Estimated by a model fitted to DFT

| crystal | functional | work of separation W_sep [J m-2] |
|---|---|---|
| LaS (100) (Fm-3m)/Co2MnGe (110) (Fm-3m) interface | ML-r²SCAN+rVV10 | 1.98 |
| I4/mmm In(001) on Fm-3m DyH2(111) | ML-r²SCAN+rVV10 | 1.34 |